# Learned estimates of DFT results for real and hypothetical materials

ML-r²SCAN+rVV10 gives ordered SrTe₀.₅Se₀.₂₅S₀.₂₅ (No. 13) a bulk modulus K of 42 GPa.
ML-r2SCAN gives Zn3Be2O5 (C2) a shear modulus μ of 71 GPa.
ML-r²SCAN+U gives the (111) surface of MnFeO(CO₃) (No. 62) an E_vac − E_VBM of 5.2 eV.
ML-r²SCAN+rVV10 gives the (1-10) surface of RbH2Br3O9 (P1) a surface energy of 0.2 J m⁻².